Output of a DFT surrogate for known or invented materials (not calculations)

Formula  Symmetry  Case  Method  Remark  Result
In<sub>11</sub>Ni<sub>2</sub>(110) surface  I-43m  -  ML-RPBE  -  E<sub>ad</sub> of C using RPBE 3.5 eV
BeMg<sub>2</sub>PN<sub>3</sub>O  P-1  F on the N site, in the growth that favours it most  ML-r2SCAN with HSE06 band edges  further charges may be stable  ΔH<sub>f</sub> (E<sub>F</sub> = E<sub>VBM</sub> + E<sub>g</sub>/2) 2.2 eV
hafnium disulfide (0001)/zinc orthostannate (001) [spinel (100)] junction, coincidence cell 2  -  -  ML-r2SCAN+rVV10 with HSE06 band edges  -  barrier height for holes going from the film to the substrate -0.2 eV
Cd(0001) on Zr-ended CaZrO3(010) (orthorhombic perovskite structure)  -  -  ML-r2SCAN+rVV10 with HSE06 band edges  -  electron injection barrier 2.0 eV
Al<sub>2</sub>CuV<sub>3</sub>  P4/mmm  -  ML-r²SCAN  -  formation energy -0.2 eV per atom
amorphous GeO<sub>2</sub>-Bi<sub>2</sub>O<sub>3</sub>-CaO (molar ratio 77.6:9.3:13.1)  -  -  ML-r2SCAN+rVV10  a learned potential made the glass  mass per unit volume 4.8 g/cc
BiAgPd<sub>5</sub>  P4/mmm  -  ML-r²SCAN  -  intraband plasma frequency 5.2 eV
purple plague (111)/ML arsenene junction  -  -  ML-r2SCAN+rVV10 with HSE06 band edges  this method failed a lab check  electron injection barrier 0.6 eV